Output of a DFT surrogate for materials that may not exist (not first-principles results):

Compound  Symmetry  Theory  Estimated band-gap energy [eV]
KIn₃Mo₂V₂Cl₁₂  C2  ML-HSE  2.75